Estimates, from a fitted model

Columns: ML-estimated band gap [electronvolts]; ML-estimated highest phonon frequency [cm-1]; ML-estimated energy of formation [eV/atom]
Cu1.8Ag0.2ZnSnSe4 | 1.0 240 -0.48
Hg0.8Mg0.2S | 1.3 358 -0.50
Zr1.4Cl0.6RuPtSb2 | 0.62 288 -0.9
SiCuS2 | 2.8 555 -0.63
Sr3SbP3O12 | 4.5 1124 -2.9
La2MnS3.97O0.03 | 2.1 349 -2.1
Ce0.3Zr0.7O2 | 3.4 713 -3.7
HgZn0.4Cd0.6Te2 | 0.55 180 -0.34
CsInO2 | 3.5 584 -1.8
Cs2PdI2F4 | 1.6 470 -1.9
BaIn4NiO8 | 2.5 695 -2.0
NaN (P21/c) | 1.6 1316 -0.09
K0.1SrLi0.9H3 | 3.9 1133 -0.56
NiO0.9Se0.1 | 3.0 500 -1.2
BaCu2Sn0.65Ge0.35Se4 | 1.6 273 -0.8
Ti0.92Nb0.08O2 (I41/amd, No. 141) | 3.2 782 -3.2